Neural-network predictions for possibly hypothetical materials (not simulated directly).

When FeGa2In (P63/mmc) is calculated with ML-DFT (r2SCAN), the largest intraband plasma frequency is 3.46 eV. When Ag2CuPd6 (C2/m) is calculated with ML-DFT (r2SCAN), the largest intraband plasma frequency is 4.65 eV. When Lu5Sb2P2 (Cmce) is calculated with ML-DFT (r2SCAN), the largest intraband plasma frequency is 2.29 eV. When PtY4 (P3121) is calculated with ML-DFT (r2SCAN), the largest intraband plasma frequency is 1.56 eV. When GeBi3 (R-3m) is calculated with ML-r²SCAN+rVV10, the largest intraband plasma frequency is 5.24 eV. We ran ML-DFT (r2SCAN) on Mg5ZnIn8 (I-4) and found that its largest intraband plasma frequency is 5.27 eV. When NbCoRh (P6_3/mmc) is calculated with ML-DFT (r2SCAN), the largest intraband plasma frequency is 3.51 eV. We ran ML-DFT (r2SCAN) on LaTi2Rh2 (I4/mmm) and found that its largest intraband plasma frequency is 3.51 eV. We ran ML-DFT (r2SCAN) on NiPt5 (P4/mmm) and found that its largest intraband plasma frequency is 7.60 eV. When PtTi2B6 (P6/mmm) is calculated with ML-DFT (r2SCAN), the largest intraband plasma frequency is 3.99 eV. When Y8Bi3As3 (C2) is calculated with ML-r²SCAN+rVV10, the largest intraband plasma frequency is 1.76 eV. When Zn12Cu3Ag3Ir2Pt4 (R3m) is calculated with ML-DFT (r2SCAN), the largest intraband plasma frequency is 5.68 eV.